Surrogate-model predictions for possibly hypothetical materials:

triclinic W2Bi3SbO12 (space group P1, #1) by ML-DFT (r2SCAN) -> predicted logarithmic volume derivative of the minimum direct bandgap 4.71 eV
Ca2Al3 (space group Cmce) by ML-DFT (r2SCAN) -> resistivity × MFP along the best axis 13.7 ×10⁻¹⁶ Ω m²
monoclinic Zn2Sb2VO8 (space group C2/c, #15) by ML-r2SCAN+U shifted to the HSE06 gap -> direct optical absorption onset E_onset at 10 μm⁻¹ 2.48 eV
Cs2Cu(CO3)2 (space group Fdd2) by ML-r2SCAN shifted to the HSE06 gap -> refractive index extrapolated to infinite wavelength 1.62
tetragonal Be4P2Te (space group I-4m2, #119) by ML-r2SCAN+rVV10 -> heat capacity per unit mass at constant volume and 298 K 0.587 J/g·K
monoclinic Hg2Cs2F7 (space group C2/m, #12) by ML-DFT (r2SCAN) -> electrical resistivity times electron MFP 67 ×10⁻¹⁶ Ω m²
tetragonal TaGe2Bi (space group P42/mmc, #131) by ML-DFT (r2SCAN) -> D(EF) 0.351 per eV per atom
monoclinic Hg6In12Mn6Zr4La3 (space group Cm, #8) by ML-r2SCAN+rVV10 -> magnitude of the spin polarization at the Fermi level 0.6 %
monoclinic Ga2ScPSe6 (space group Cc, #9) by ML-r2SCAN+rVV10 -> calculated density 4.54 g/cm³
Ca5InNiSbAu3 (space group R3m) by ML-DFT (r2SCAN) -> vl 3.53 km/s
orthorhombic Pt3Ag9Ga8Zr6Hf2 (space group Imm2, #44) by ML-DFT (r2SCAN) -> lowest-energy plasmon 13.9 eV
orthorhombic PtZnLa2 (space group Pmn21, #31) by ML-DFT (r2SCAN) -> average imaginary part of the interband relative permittivity (800–2500 nm) 47.1
orthorhombic Ga2GeO4Br2 (space group Pnma, #62), at 300 kelvin by ML-DFT (r2SCAN) -> median mean free path (MFP) of heat-conducting phonons 50 nm
Sr3Co3Ag5Ge4 (space group P4/nmm) by ML-DFT (r2SCAN) -> cohesive energy 3.54 eV atom⁻¹
monoclinic CrLa2SbO7 (space group C2/m, #12), at 300 kelvin by ML-r2SCAN+U -> heat-capacity-weighted anharmonic linewidth (% of frequency) 2.23
triclinic Pt6Ag3Zr2Y (space group P1, #1) by ML-DFT (r2SCAN) -> stiffness coefficient c44 64.1 GPa